Machine-learning estimates, not calculations

Compound	Theory	Remark	Ideal work of separation [J/m^2]
hexagonal C (0001) deposited on TiW (111) [bcc (111)]	ML-predicted r2SCAN+rVV10	-	1.7
I4/mmm TiH2(101) on P-31m SrSb2O6(11-20)	ML-predicted r2SCAN+rVV10	this method failed a lab check: work of separation	2.6